Predictions of a model fitted to DFT (not simulated directly):

ML-r2SCAN run on BiTaO4 (space group Cmc2_1, no. 36) finished: wavenumber ν̃ of the most intense IR line = 232 cm-1